Crystal; Space group; System; Method; Remark; Result
CdGeP₂; I4̄2d, No. 122; nitrogen incorporated on the phosphorus sublattice; ML-DFT-HSE06; further charges may be stable; E(0/-) - E_VBM 1.60 eV
β-AlIn0.25Ga0.75O3/β-Al1.5In0.5O3 on β-Al0.75Ga1.25O3(010); -; -; an ML model of a dielectric-dependent hybrid + SOC; this method failed a lab check; valence band offset ΔEv (positive if lower in β-Al₁.₅In₀.₅O₃) 0.16 eV
non-crystalline Ni₀.₂₂As₀.₂₃Te₀.₃₇Se₀.₁₈; -; -; ML-r2SCAN+rVV10; a learned potential made the glass; Young's modulus of elasticity 25.1 GPa
RaGaV₂O₇; P2₁/c, No. 14; -; ML-r2SCAN and HSE06; -; high-frequency dielectric constant 3.66
K₃Ir₄P₄; I4/mmm, No. 139; (100) facet; ML-DFT-r2SCAN; -; adsorption energy of CH₃ calculated with the r²SCAN functional 0.29 eV
Au₄SiIn; F4̄3m, No. 216; -; ML-DFT-r2SCAN; -; unscreened plasma frequency 5.20 eV
Cs₂MgH₄; I4/mmm, No. 139; magnesium on the cesium site; ML-DD-RSH-CAM; further charges may be stable; E(0/-) - E_VBM 4.11 eV
GdSc₃O₆; C2/m, No. 12; -; ML-DFT-r2SCAN; -; electron effective mass m* 1.31 m₀